Task: estimate the ML-r2SCAN result for Sn₃Mg₉Y [C2/m].
Answer: elastic anisotropy index Aᵁ 0.46

Q: What does ML-r2SCAN give for CaTaTi6Si4C3 [P4/nmm]?
A: The elastic anisotropy index Aᵁ is 0.41.

Q: What does ML-r²SCAN+rVV10 give for Th3YTe2 [Immm]?
A: The elastic anisotropy index Aᵁ is 1.63.

Task: estimate the ML-r2SCAN result for Zr₂ScCaN₄ [Imma].
Answer: elastic anisotropy index Aᵁ 0.0169

Task: estimate the ML-r2SCAN result for LiTmTiO4 [Pnma].
Answer: elastic anisotropy index Aᵁ 0.51

Q: What does ML-r2SCAN give for Ga₆VNb [P4/mmm]?
A: The elastic anisotropy index Aᵁ is 0.246.

Q: What does ML-r²SCAN+rVV10 give for BeCdS₂ [P2₁2₁2₁]?
A: The elastic anisotropy index Aᵁ is 0.36.

Q: What does ML-r2SCAN give for Y₂O₄Ti₃Sb [P-4m2]?
A: The elastic anisotropy index Aᵁ is 0.81.